| crystal | space group | theory | λ_dip (reflectance) [nm] |
|---|---|---|---|
| TiPd4Au3 | I4/mmm | ML-DFT (r2SCAN) | 507 |
| Ca2YAgAu2Sc3 | Amm2 | ML-DFT (r2SCAN) | 464 |